Surrogate-model predictions

Calculations on P4/mcc NbTe4(100) on P42/mnm RuIn3(101) with estimated r2SCAN+rVV10 (remark: this method failed a lab check: work of separation) yield a work of separation of 1.19 J/m². Calculations on C2/m TiO(001) on Pnma PtGe(101) with estimated r2SCAN+rVV10 yield a work of separation of 2.41 J/m². Calculations on a tetragonal Ti₄O₅ (100)/tetragonal Cu₂CdSiTe₄ (001) junction with estimated r2SCAN+rVV10 (remark: this method failed a lab check: work of separation) yield a work of separation of 1.28 J/m². With estimated r2SCAN+rVV10, we obtain for a TaN (101̄0) (P6̄m2)/tetragonal LaOF (001) junction (remark: this method failed a lab check: work of separation) a work of separation of 1.07 J/m². Calculations on a rhombohedral RbNdSe₂ (0001)/hexagonal Si₃N₄ (101̄0) junction with estimated r2SCAN+rVV10 yield a work of separation of 0.75 J/m². With estimated r2SCAN+rVV10, we obtain for P42/mnm MgSb2O6(100) on F-43m BP(100) a work of separation of 3.7 J/m². With estimated r2SCAN+rVV10, we obtain for Fm-3m Pt(100) on P63/mmc Zr2InN(0001) a work of separation of 6.62 J/m². With estimated r2SCAN+rVV10, we obtain for a hexagonal Tc (0001)/tetragonal TaTe₄ (100) junction a work of separation of 1.51 J/m². With estimated r2SCAN+rVV10, we obtain for a tetragonal Y₂BiO₂ (101)/trigonal TiSe₂ (0001) junction a work of separation of 0.99 J/m². With estimated r2SCAN+rVV10, we obtain for a hcp Lu (101̄0)/tetragonal TiAl (110) junction a work of separation of 2.72 J/m². With estimated r2SCAN+rVV10, we obtain for a cubic Ca₃SnO (110)/cubic Mg₂Sn (110) junction a work of separation of 1.15 J/m². With estimated r2SCAN+rVV10, we obtain for P6/mmm NbB2(0001) on Pnma Cr3C2(001) a work of separation of 5.2 J/m². With estimated r2SCAN+rVV10, we obtain for a rhombohedral Pt₂Te₃ (0001)/monoclinic Zn₃Mo₂O₉ (001) junction (remark: this method failed a lab check: work of separation) a work of separation of 0.29 J/m². Calculations on an orthorhombic Ru₂Si (010)/M'-GdTaO₄ (001) junction with estimated r2SCAN+rVV10 (remark: this method failed a lab check: work of separation) yield a work of separation of 1.32 J/m². Calculations on Im-3m Fe(110) on P21/m HfS3(001) with estimated r2SCAN+rVV10 (remark: this method failed a lab check: work of separation) yield a work of separation of 2.22 J/m². With estimated r2SCAN+rVV10, we obtain for a cubic SrHg (100)/L12 VRh₃ (100) junction a work of separation of 3.03 J/m².